# Learned estimates of DFT results for possibly hypothetical materials

We ran ML-r²SCAN on an isolated Nb impurity in face-centered cubic Ba and found that its ΔH_sol (elemental solute reference) is 1.85 eV. When an isolated W impurity in fcc Ni is calculated with ML-r²SCAN, the ΔH_sol (elemental solute reference) is -0.06 eV.